Machine-learned estimates follow: all values approximate what the named method would give, and none is a calculation or measurement. Some random noise has been added.

Surrogate DFT (r2SCAN) puts the segregation energy per dopant atom for an extra Fe atom between lattice sites at the boundary between Si (110) and a film of VN (rock salt) (remark: an idealized interface) at -1.5 eV.
The surrogate hybrid DFT (HSE06) functional places the pair binding energy for neutral defects (energy released on pairing) for the (Zn$_\text{i}$–Sb$_\text{O}$) defect complex in anatase TiO$_{2}$ (I4$_{1}$/amd, tetragonal) at 1.3 eV.
For a system consisting of an interstitial O atom held at a vacancy whose nearest neighbours include one Zn in Si-I (remark: all defects neutral), the surrogate hybrid DFT (HSE06) incremental interstitial binding energy is 2.49 eV.
For a vacancy with two Bi and one C on neighbouring lattice sites in germanium, we find the surrogate hybrid DFT (HSE06) total association energy (energy released when the vacancy and all dopants come together, all species neutral) to be 3.9 eV.
Surrogate DFT (r2SCAN) puts the interface segregation energy (lowest-energy interface site minus semiconductor bulk site) for interstitial H at the interface of Si (100) with an overlayer of TaGe₂ (CrSi2 type) (remark: an idealized interface) at -0.6 eV.
The surrogate hybrid DFT (HSE06) prediction for the interstitial binding energy (relative to the existing neutral cluster and a distant neutral interstitial, positive if bound) of the Cl interstitial bound to a vacancy with three Bi on neighbouring lattice sites in silicon is about 2.3 eV.
Surrogate hybrid DFT (HSE06) puts the pair binding energy (neutral defects, energy released on pairing) for the As_C–Na_Si complex in 3C-SiC (F-43m) at 2.7 eV.
Note on Au (111) on PdSi (111) (MnP structure) with 9.8 atoms/nm² of H trapped beneath the film (remark: this method has passed no lab check, and failed one on pairs that react): relaxed interfacial work of separation with surrogate r²SCAN+rVV10 is 1.4 J/m2.
Going by surrogate DFT (r2SCAN), the interfacial segregation energy (energy at the preferred interface site, taking the semiconductor interior as zero) for Al at an interstitial site at the junction of TiAl₃ and Ge (100) (remark: an idealized interface) should be about -2.0 eV.
The surrogate r²SCAN+rVV10 value of the relaxed work of separation (impurity left on the energetically preferred surface) for Cr (110) bonded to MgO (110) (rock salt structure) with 2.7 atoms of Mn per square nanometre in between (remark: this method failed a lab check: a work of adhesion's change between two substrates) is 2.8 J/m2.
The surrogate hybrid DFT (HSE06) binding energy (positive if they attract) (between neutral defects) for Mn on Hf's site next to interstitial Li in monoclinic HfO2 (P21/c) is 5.41 eV.
The surrogate DFT (r2SCAN) number for the relaxed interfacial work of separation of the TiAl (101)/HfO₂ (210) (polar orthorhombic hafnia structure) junction incorporating 6.1 atoms of C per square nanometre (remark: not checked against measurements) is about 1.3 J/m2.
Property: Eb (neutral defects, energy cost of separating the pair); system: a Co_i-V_O pair in bixbyite In2O3; surrogate hybrid DFT (HSE06) value: 0.9 eV.
